# Estimates from a network trained on simulations

ML-PBEsol gives a (201)-oriented TaV2Sb surface (space group P4_2/mmc, No. 131) a γ_surf of 2.36 J m-2.